Estimated by a model fitted to DFT

When Sc on the Hf site adjacent to Cu on the Hf site in monoclinic hafnium(IV) oxide (space group P21/c, monoclinic) is calculated with ML-hybrid DFT (HSE06), the Eb (positive = bound) for (Cu(Hf)–Sc(Hf))[2-] formed from Cu(Hf)[-] + Sc(Hf)[-] is 0.1 eV. When the N interstitial adjacent to Ga on the Si site in 4H-carborundum is calculated with estimated hybrid DFT (HSE06) (remark: shallow levels aren't counted), the (-/0) thermodynamic transition level above the valence band edge is 1.75 eV. When As on N's site next to Si on N's site in wurtzite GaN (space group P63mc) is calculated with ML-predicted hybrid DFT (HSE06) (remark: shallow levels aren't counted), the (+/2+) thermodynamic transition level below the conduction band edge is 2.45 eV.